Estimates from a network trained on simulations (not calculations).

We ran ML-r²SCAN on KRb₇Pb₈ICl₇O₄₈ (P-1) (300 K) and found that its C_V is 1.89 MJ/(m³ K).
When orthorhombic BaTiO₃ (100) with an orthorhombic PtGe (101) overlayer, lattice match 2 is calculated with ML-r²SCAN+rVV10, the interface dipole Δ is 0.75 eV.
We ran ML-r²SCAN on La₃RhGa₃Si₂ (P-62m) and found that its interband ε_2 at 1.5 eV is 27.4.
We ran ML-r²SCAN+rVV10 on ZnGe₂P₂ (P2) and found that its predicted change in the smallest direct energy gap per unit volumetric strain is -0.98 eV.
We ran ML-r²SCAN on SrCa₂SnTe₄ (Pmm2) and found that its predicted band gap with SOC is 1.01 eV.
We ran ML-r²SCAN on Gd(SeO₃)Cl (Pnma) and found that its c-axis hole mass m_h,c is 5.3 m0.
When Nb5Ru6Sn (Immm) is calculated with ML-r²SCAN, the absorptive part ε_2 of the interband dielectric function averaged from 800 to 2500 nm is 40.8.
We ran ML-r²SCAN on MoCoGe (Ama2) and found that its largest atomic magnetic moment is 1.15 μ_B.
We ran ML-HSE06 on CsBeCrS₃ (Cmcm) and found that its normal-incidence reflectivity from ε_∞ is 0.156.
We ran ML-r²SCAN+U on BO(OH) (Pnma) and found that its Debye characteristic temperature is 457 K.
We ran ML-r²SCAN on Mg₃Ag₃As₂PO₁₂ (P2₁) and found that its c-axis hole mass m_h,c is 5.6 m0.
When Sr₂Ca₄Y₃Zr₃ (R-3) is calculated with ML-r²SCAN, the DOS at the Fermi level is 0.85 per eV per atom.